{"compound": "Zr₂O", "space_group": "No. 162", "method": "ML-r2SCAN", "vibrational contribution to the free energy at 600 K [meV atom⁻¹]": -93}
{"compound": "ordered Ga₀.₂In₀.₈", "space_group": "No. 139", "method": "ML-r2SCAN", "vibrational contribution to the free energy at 600 K [meV atom⁻¹]": -290}
{"compound": "LaY₂Al₃B₂O₁₂", "space_group": "No. 148", "method": "ML-r2SCAN", "vibrational contribution to the free energy at 600 K [meV atom⁻¹]": 3}
{"compound": "Na₂BaMg(PO₄)₂", "space_group": "No. 147", "method": "ML-r2SCAN", "vibrational contribution to the free energy at 600 K [meV atom⁻¹]": -34}
{"compound": "Hf₂SiGeO₈", "space_group": "No. 121", "method": "ML-r2SCAN", "vibrational contribution to the free energy at 600 K [meV atom⁻¹]": -13}
{"compound": "BaCaMgN₂", "space_group": "No. 36", "method": "ML-r²SCAN+rVV10", "vibrational contribution to the free energy at 600 K [meV atom⁻¹]": -91}
{"compound": "Y6Sc4Se5O10", "space_group": "Cccm", "method": "ML-r2SCAN", "vibrational contribution to the free energy at 600 K [meV atom⁻¹]": -89}
{"compound": "KBeP₃O₉", "space_group": "No. 188", "method": "ML-r2SCAN", "vibrational contribution to the free energy at 600 K [meV atom⁻¹]": 8}
{"compound": "BaSb₂VSe₄", "space_group": "No. 23", "method": "ML-r²SCAN+rVV10", "vibrational contribution to the free energy at 600 K [meV atom⁻¹]": -217}
{"compound": "Ca₈Zr₄Al₃C₉", "space_group": "No. 63", "method": "ML-r2SCAN", "vibrational contribution to the free energy at 600 K [meV atom⁻¹]": -68}
{"compound": "Ti3Ni4Bi2W2", "space_group": "I-42m", "method": "ML-r2SCAN", "vibrational contribution to the free energy at 600 K [meV atom⁻¹]": -138}
{"compound": "HoSeF", "space_group": "P4/nmm", "method": "ML-r2SCAN", "vibrational contribution to the free energy at 600 K [meV atom⁻¹]": -148}
{"compound": "Sm6TeO12", "space_group": "R-3", "method": "ML-r2SCAN", "vibrational contribution to the free energy at 600 K [meV atom⁻¹]": -65}
{"compound": "Mg₆AlCu₃O₁₂", "space_group": "No. 111", "method": "ML-r²SCAN+U", "vibrational contribution to the free energy at 600 K [meV atom⁻¹]": -15}
{"compound": "Ba₂NiAuN", "space_group": "No. 25", "method": "ML-r2SCAN", "vibrational contribution to the free energy at 600 K [meV atom⁻¹]": -203}
{"compound": "Ra₃Sr₉Te₄Se₈", "space_group": "No. 71", "method": "ML-r²SCAN+rVV10", "vibrational contribution to the free energy at 600 K [meV atom⁻¹]": -230}
{"compound": "Be₆GeF₁₂", "space_group": "No. 148", "method": "ML-r2SCAN", "vibrational contribution to the free energy at 600 K [meV atom⁻¹]": -39}
{"compound": "Mg₂ZrNbN₂", "space_group": "No. 166", "method": "ML-r2SCAN", "vibrational contribution to the free energy at 600 K [meV atom⁻¹]": -60}
{"compound": "La2GdS3O3", "space_group": "Pm", "method": "ML-r2SCAN", "vibrational contribution to the free energy at 600 K [meV atom⁻¹]": -111}
{"compound": "MgV(YO₃)₂", "space_group": "No. 2", "method": "ML-r²SCAN+U", "vibrational contribution to the free energy at 600 K [meV atom⁻¹]": -38}
{"compound": "Na₃BeSmSi₂O₈", "space_group": "No. 2", "method": "ML-r2SCAN", "vibrational contribution to the free energy at 600 K [meV atom⁻¹]": -28}
{"compound": "C13H8CuN4O6", "space_group": "P-1", "method": "ML-r2SCAN", "vibrational contribution to the free energy at 600 K [meV atom⁻¹]": 114}
{"compound": "Hf₄Mg₄Co₇Pd₇Pb₁₂", "space_group": "No. 156", "method": "ML-r2SCAN", "vibrational contribution to the free energy at 600 K [meV atom⁻¹]": -204}
{"compound": "Ca₂NiMoO₆", "space_group": "No. 14", "method": "ML-r2SCAN", "vibrational contribution to the free energy at 600 K [meV atom⁻¹]": -47}